Machine-learning estimates, not calculations

With estimated r²SCAN+rVV10, we obtain for a rhombohedral BaGeF6 (10-10)/monoclinic InTaO4 (010) junction a W_sep of 0.6 J m-2.